Wherever a method is named below, the value is a machine-learned estimate of what it would give, not a calculation or measurement. Some random noise has been added.

The ML-estimated r2SCAN result for the segregation energy (best interface site versus semiconductor bulk, negative values favour pile-up) of a substitutional Be atom at the interface of Nb on Si(110) (remark: an idealized interface) is about -2.1 eV.
Within ML-estimated r2SCAN+rVV10, the interfacial work of separation (both surfaces relaxed, impurity retained by the one that binds it more strongly) for Au(001) deposited over 9.9e14 Al atoms per square centimetre on TaN-ended ε-Fe2N-type Ta2N(10-11) (remark: this method has passed no lab check, and failed one on pairs that react) comes to 2.6 J/m2.
ML-estimated HSE06 puts the neutral complex binding energy for substitutional Cr on the Si site with N at an interstitial site as its nearest neighbour in silicon at 2.1 eV.
What does ML-estimated HSE06 give for the complex binding energy (sum of the two neutral formation energies minus that of the neutral pair) of a complex of Ca substituting for Ce and one C atom in an interstitial position at nearest-neighbour separation in CeO2? 1.7 eV.
System: Pd(111) bonded to rutile-type IrO2(110) with Cl at an areal density of 7.5 nm^-2 in between (remark: not checked against measurements); functional: ML-estimated r2SCAN; work of separation: 0.77 J/m².
Density functional theory with ML-estimated HSE06 puts the binding energy of the added interstitial for one N atom in an interstitial position attached to a monovacancy with four Se substituted in its first shell in germanium (remark: all defects neutral) at about 0.9 eV.
Within the ML-estimated HSE06 approximation, the defect-pair binding energy for the first-neighbour pair formed by vanadium occupying one Ti site and substitutional Sn on the Sr site in tetragonal SrTiO3 (remark: all defects neutral) takes the value about 0.9 eV.
Using ML-estimated HSE06, we find that the trap binding energy (last interstitial only, all species neutral, positive if trapped) for a single vanadium interstitial trapped by a monovacancy with one Te substituted in its first shell in germanium is about 2.80 eV.
Modelling an interstitial Ru atom and the Br-on-As substitution on neighbouring sites in BAs (F-43m) with ML-estimated HSE06, one finds that the pairing energy (isolated neutral defects minus neutral pair, positive if bound) is 1.4 eV.
The ML-estimated HSE06 neutral-pair binding energy (positive when the pair is more stable than its separate neutral parts) for a defect pair in zinc-blende InP with substitutional W on the In site next to an extra H atom between lattice sites is about 1.2 eV.
